{"formula": "Ba3Be9P10", "sg": "P1", "xc": "ML-r2SCAN", "bandgap (r2SCAN, SOC not included) [eV]": 0.52}
{"formula": "Pd₅Fe₂Au", "sg": "P2/m, No. 10", "xc": "ML-r2SCAN", "spin polarisation P(E_F) [%]": -55}
{"formula": "Ce₄Sb₂N", "sg": "R-3m, No. 166", "xc": "ML-r2SCAN+rVV10", "ε″(633 nm)": 9.6}
{"formula": "Cs₈Ce₆U₂PaS₁₈", "sg": "C2/m, No. 12", "xc": "ML-r2SCAN+rVV10", "E_form (SOC) [eV atom⁻¹]": -2.01}
{"formula": "Sb₁₆NiSn₁₅O₅₆", "sg": "P-1, No. 2", "xc": "ML-r2SCAN", "mean atomic volume [Å3/atom]": 13.8}
{"formula": "CaCoLaSi2", "sg": "I-4m2", "xc": "ML-r2SCAN", "reflectance at a wavelength of 650 nm [%]": 47.4}
{"formula": "Al₄N₃", "sg": "C2/m, No. 12", "xc": "ML-r2SCAN", "ρ_calc [g cm⁻³]": 3.14}
{"formula": "MgGa₄As₄S", "sg": "Pm, No. 6", "xc": "ML-r2SCAN", "(k_t²)_max [%]": 0.19}
{"formula": "IrPd₂In₃", "sg": "P6₃mc, No. 186", "xc": "ML-PBEsol", "abs((N_↑ − N_↓)/(N_↑ + N_↓)) at E_F [%]": 4.4}
{"formula": "Sc4Ir5Ge", "sg": "P4/mmm", "xc": "ML-r2SCAN", "Poisson ratio (ν)": 0.323}
{"formula": "Ba₈SnSb₄", "sg": "Fd-3m, No. 227", "xc": "ML-r2SCAN and r2SCAN+rVV10", "sub-bandgap reflectance": 0.240}
{"formula": "Ba₂CrTiO₆", "sg": "C2/m, No. 12", "xc": "ML-r2SCAN+U", "hole DOS effective mass [m_e]": 4.9}
{"formula": "PrPSe", "sg": "Pnma", "xc": "ML-r2SCAN", "energy separation to the next conduction band [eV]": 0.22}
{"formula": "Ga₇S₁₀", "sg": "R32, No. 155", "xc": "ML-r2SCAN+rVV10 shifted to the HSE06 gap", "photovoltaic efficiency limit of a 0.5 μm film from direct optical transitions [%]": 1.2}
{"formula": "Gd₂O₂Se", "sg": "P-3m1, No. 164", "xc": "ML-r2SCAN", "m_e* in the ab plane [m_e]": 0.78}
{"formula": "SrGdSc₄O₈", "sg": "Pmn2₁, No. 31", "xc": "ML-r2SCAN", "DOS at E_F [per eV per atom]": 0.153}